Properties predicted by machine learning for known or invented materials (not simulated directly)

| Compound | Space group | System | Method | Remark | Result |
|---|---|---|---|---|---|
| tetragonal Al₂CuTe₄Y | I-4, no. 82 | temp. 300 K | ML-r²SCAN+rVV10 | - | κ_lat without phonon-isotope scattering 1.3 W/m-K |
| rhombohedral Al₄CdSSb₄ | R3m, no. 160 | - | ML-r²SCAN, quasi-harmonic to first order | - | r2SCAN-calculated average linear thermal expansivity at T = 300 K 5 ×10⁻⁶ K⁻¹ |
| Fm-3m MgO(100) on Fm-3m YB12(100) | - | - | ML-r²SCAN+rVV10 | this method failed a lab check | work per unit area to separate the interface into two free surfaces 1.5 J m⁻² |
| cubic Cu₆NbSe₈Ta | F-43m, no. 216 | neutral niobium vacancy (V_{Nb}), niobium-rich environment | ML-r²SCAN+rVV10 | - | formation energy 5.5 eV |
| HgTeS | P213 | (100) surface | ML-r²SCAN+rVV10 | - | E_vac − E_VBM 5.0 eV |
| amorphous Ge23Sb20Te51Se6 | - | - | ML-r²SCAN+D3 | a learned potential made the glass | energy of formation (E_form) 0.0 eV/atom |
| rhombohedral Ga₅Sn₂(0001) surface | R-3m, no. 166 | - | ML-DFT-r2SCAN | - | work function 4.2 eV |
| interface of BaSnO₃ with BaHf₀.₅Sn₀.₅O₃, strained to SrSnO₃ (001) | - | - | an ML model of a dielectric-dependent hybrid + SOC | this method failed a lab check | valence band lineup (first layer measured from the second layer) -0.1 eV |
| bilayer BiCo₂Te₂ | - | - | ML-r²SCAN+rVV10 | this method failed a lab check | energy per unit area required to separate the layers 0.44 J m⁻² |
| Nb2O5 | C2/c | (001) surface, from the bulk band edges | ML-DFT-HSE06 | - | E_vac − E_VBM 9.0 eV |
| tetragonal In₂SbTe | P4/mmm, no. 123 | - | ML-DFT-r2SCAN | - | modulus of elasticity in shear 28 GPa |
| orthorhombic PtGe(001)/tetragonal SrHCl(001) interface | - | - | ML-r²SCAN+rVV10 | this method failed a lab check | work per unit area to separate the interface into two free surfaces 0.3 J m⁻² |